Estimates for ideal, clean interfaces

When A15 Nb$_{3}$Te(110) deposited on cubic Fe$_{4}$N(110) is calculated with estimated r²SCAN+rVV10, the work of separation is 4.3 J/m².

We ran estimated r²SCAN+rVV10 on orthorhombic PtSi(101) deposited on orthorhombic MoO$_{3}$(100) (remark: this method failed a lab check: work of separation) and found that its work of separation is 1.1 J/m².

When the La(111)/ZrO$_{2}$(111) (baddeleyite type) interface is calculated with estimated r²SCAN+rVV10 (remark: this method failed a lab check: a work of adhesion's change between two substrates), the work of separation is 1.6 J/m².

When P-3m1 Ag2BaS2(0001) on P-3m1 AgScSe2(10-10) is calculated with estimated r²SCAN+rVV10, the work of separation is 0.6 J/m².

We ran estimated r²SCAN+rVV10 on cubic V$_{3}$Si(100) deposited on CaFe2O4-type SrY$_{2}$O$_{4}$(001) (remark: this method failed a lab check: work of separation) and found that its work of separation is 1.8 J/m².

We ran estimated r²SCAN+rVV10 on cubic GaAs(111)A deposited on orthorhombic SnS(100) and found that its work of separation is 0.4 J/m².

We ran estimated r²SCAN+rVV10 on cubic AuZn(110) deposited on cubic Co$_{2}$MnGa(110) and found that its work of separation is 3.1 J/m².

When Ce(001) on Hf-ended HfB2(0001) (aluminium diboride structure) is calculated with estimated r²SCAN+rVV10 (remark: this method has passed no lab check, and failed one on pairs that react), the work of separation is 2.9 J/m².

We ran estimated r²SCAN+rVV10 on sulvanite-type Cu$_{3}$VSe$_{4}$(110) deposited on cubic KHgF$_{3}$(110) and found that its work of separation is 0.7 J/m².

When hexagonal Re(0001) deposited on tetragonal AlInP$_{2}$(001) [zincblende (100)] is calculated with estimated r²SCAN+rVV10 (remark: this method failed a lab check: work of separation), the work of separation is 2.5 J/m².

When monoclinic HfZrO$_{4}$(10$\bar{2}$) [ferroelectric hafnia (210)] deposited on hexagonal GaN(11$\bar{2}$0) is calculated with estimated r²SCAN+rVV10, the work of separation is 1.6 J/m².

We ran estimated r²SCAN+rVV10 on cubic FeNi$_{3}$(110) deposited on A15 Cr$_{3}$Si(110) and found that its work of separation is 6.1 J/m².

We ran estimated r²SCAN+rVV10 on half-Heusler ZrCoBi(100) deposited on tetragonal BiOCl(001) and found that its work of separation is 0.7 J/m².

When pyrite-type PdAs$_{2}$(110) deposited on orthorhombic Pb$_{3}$O$_{4}$(100) is calculated with estimated r²SCAN+rVV10 (remark: this method failed a lab check: work of separation), the work of separation is 0.9 J/m².

We ran estimated r²SCAN+rVV10 on FeB-type TiB(101) deposited on cubic Ca(100) and found that its work of separation is 2.3 J/m².

When the Pb(001)/rock salt-structured HfC(001) interface is calculated with estimated r²SCAN+rVV10 (remark: this method has passed no lab check, and failed one on pairs that react), the work of separation is 1 J/m².